Estimates for ideal, clean interfaces

Compound  Functional  Remark  Work of separation [J/m²]
P4/nmm calcium hydride iodide (001)/Pna21 bismuth indate (010) interface  ML-predicted r2SCAN+rVV10  -  0.3
R-3m PtTe(0001) on I4/mmm Pa(101)  ML-predicted r2SCAN+rVV10  -  2.11
Pm-3m NbRh3 (100)/P4mm barium titanate (100) interface  ML-predicted r2SCAN+rVV10  this method failed a lab check: work of separation  3.38
Fm-3m NiO(100) on P21/c Ag2SiS3(001)  ML-predicted r2SCAN+rVV10  -  0.76
Fd-3m LuRh2 (110)/P2/c Lu2WO6 (001) interface  ML-predicted r2SCAN+rVV10  this method failed a lab check: work of separation  2.57
Pnma Ir3Si4 (100)/P63/mmc thulium (0001) interface  ML-predicted r2SCAN+rVV10  -  3.93
Pm-3m Ni3Ge (100)/Fm-3m barium selenide (100) interface  ML-predicted r2SCAN+rVV10  this method failed a lab check: work of separation  1.51
I4/mmm indium (101)/R-3m Ba3Nb2O8 (01-12) interface  ML-predicted r2SCAN+rVV10  this method failed a lab check: work of separation  0.5